At the ML-r2SCAN level, MgRuGa (space group I4mm) shows a shear modulus of 68 GPa.
According to ML-r2SCAN, amorphous Ni52N36P12 (remark: a learned potential made the glass) has a density of 5.92 g/cm³.
At the ML-HSE06 level, the (001) KCaBr3 surface (space group Pnma) (from the bulk band edges) shows an ionization energy of 7.80 eV.
According to ML-r2SCAN, Sr3PtTe4 (space group Pmma) has a mean electron effective mass of 0.42 m_e.
According to ML-r2SCAN, ZrPd8Zn2 (space group C2/m) has a plasma frequency of 3.44 eV.
At the ML-r2SCAN level, Cd6ZrO8 (space group Fm-3m) shows a static dielectric constant of 16.7.
At the ML-r²SCAN+rVV10 level, the (001) C19H14NOPS surface (space group P-1) shows an ionization energy of 5.30 eV.
At the ML-r²SCAN+U level, Na2MgMnO4 (space group P2/m) shows an estimated band gap of 1.99 eV.
At the ML-r²SCAN+rVV10 with HSE06 band edges level, Fm-3m PbSe(111) on Fd-3m Si(111) shows a valence offset (film less substrate) of 0.23 eV.
According to ML-HSE06, Sr2YAlSe5 (space group Cc) has an electronic permittivity of 5.41.
At the ML-r²SCAN, quasi-harmonic to first order level, BeGe31As32 (space group P-43m) shows a mean linear thermal expansion at 300 K by r2SCAN of 6.2 10⁻⁶/K.
According to ML-r²SCAN, quasi-harmonic to first order, Ga2SiO5 (space group Pnma) has a mean linear thermal expansion at 300 K by r2SCAN of 3.9 10⁻⁶/K.
At the ML-r2SCAN level, NaYAg3Sc3S8 (space group R-3m) shows a formation energy of -1.59 eV/atom.
At the ML-r2SCAN level, SiO2/HfO2 (amorphous, oxide dipole layer with Lu/Ga = 75/25) (remark: a learned potential made the glass; this method failed a lab check; the HfO2 is largely crystalline) shows a threshold shift of -0.171 V.
According to ML-r²SCAN+U+rVV10, Mn4CoMo4W2O20 (space group P42/mnm) has a shear modulus of 75 GPa.
At the ML-r²SCAN with HSE06's shift level, a-GeAsSe (atomic ratio Ge:As:Se = 43:20:37) (remark: a learned potential made the glass; this method failed a lab check) shows an estimated Tauc gap of 0.74 eV.
At the ML-r2SCAN level, Sr3Ti2O7 (space group I4/mmm) shows a mean electron effective mass of 0.65 m_e.
At the ML-HSE06 level, Sb2O(SO4)2 (space group P41212) shows a static dielectric constant of 18.2.
According to ML-r2SCAN, ScPt3 deposited on N-terminated diamond (001) has an interface energy of 3.41 J/m².
According to ML-r2SCAN, NaZnP (space group I41/amd) (remark: without LO-TO splitting) has a highest zone-center phonon frequency of 310 cm-1.
According to ML-r²SCAN and r²SCAN+rVV10, NaInTe2 (space group I-42d) has a static dielectric constant of 8.5.
According to ML-HSE06+SOC, In0.75Al0.25As/Si0.9375Ge0.0625 on Ge(110) (remark: this method failed a lab check) has a hole barrier from the first layer into the second of 0.24 eV.
At the ML-r2SCAN level, paired Ca-on-Zn and Zn-on-Ca antisites in CaZn3(CO3)4 (space group R32) (charge: 0) shows an energy to exchange two nearby atoms of 1.27 eV.
According to ML-r2SCAN, ordered OsSe0.25S1.75 (space group R3) has a mean lattice thermal conductivity with one isotope of each element at 300 K by the Boltzmann equation in r2SCAN of 21.4 W/(m K).
At the ML-HSE06 level, Y7Al2Fe7O24 (space group P-1) shows an electronic permittivity of 4.60.
According to ML-r²SCAN+rVV10, the (31-1) Ba6InN surface (space group C2/m) has a work function of 2.41 eV.
At the ML-r2SCAN level, Cs3BiPb4 (space group Cmcm) shows an electronic permittivity of 11.7.
According to ML-G0W0 with spin-orbit coupling, La2Zn3P4 (space group P63/mmc) has an estimated band gap of 0.63 eV.
At the ML-r²SCAN+rVV10 with HSE06 band edges level, a gold (100) contact to monolayer platinum diselenide (remark: this method failed a lab check) shows an electron barrier of 0.86 eV.
According to ML-r2SCAN, CoHfZrFe metallic glass (atomic ratio Co:Hf:Zr:Fe = 69:17:9:5) (remark: a learned potential made the glass; the modulus is about 15% above a fully relaxed glass's) has a Young's modulus of 134 GPa.
At the ML-r²SCAN with hybrid band edges level, a-Zr0.9La0.1O1.42N0.35 on monolayer tungsten diselenide (remark: a learned potential made the glass; this method failed a lab check) shows an electron barrier of 1.31 eV.
At the ML-r²SCAN+rVV10 level, C14H12ZnN8O2 (space group C2/c) shows a formation energy of -0.07 eV/atom.